Approximate values from a learned model for known or invented materials:

ML-r²SCAN+rVV10 run on KCd2Li2Cl3 (P-4m2, No. 115) finished: atomisation energy per atom = 2.70 eV atom⁻¹
ML-r2SCAN run on NdBO2Te (Cmc21) finished: atomisation energy per atom = 6.22 eV atom⁻¹
ML-r²SCAN+rVV10 run on NiCoAl2Ba12Sb2 (Fm-3m, No. 225) finished: atomisation energy per atom = 3.07 eV atom⁻¹
ML-r²SCAN+rVV10 run on BiI2F (Cmcm) finished: atomisation energy per atom = 2.76 eV atom⁻¹
ML-r2SCAN run on Sn3GaCu2Sr2 (Cm, No. 8) finished: atomisation energy per atom = 3.40 eV atom⁻¹
ML-r²SCAN+rVV10 run on ordered Cs2In1.5Al0.5GeP4 (P222, No. 16) finished: atomisation energy per atom = 3.32 eV atom⁻¹
ML-r²SCAN+rVV10 run on Si14H9F3N4O (P1, No. 1) finished: atomisation energy per atom = 4.42 eV atom⁻¹
ML-r2SCAN run on ordered NaHg0.5Zn0.5Br2 (I-42m, No. 121) finished: atomisation energy per atom = 2.38 eV atom⁻¹
ML-r2SCAN run on Fe3BaCsO6 (C2221, No. 20) finished: atomisation energy per atom = 5.05 eV atom⁻¹
ML-r²SCAN+rVV10 run on C21H16N2 (P-1, No. 2) finished: atomisation energy per atom = 5.32 eV atom⁻¹
ML-r2SCAN run on MgGe (F-43m, No. 216) finished: atomisation energy per atom = 2.78 eV atom⁻¹
ML-r2SCAN run on NbYF6 (P312, No. 149) finished: atomisation energy per atom = 5.65 eV atom⁻¹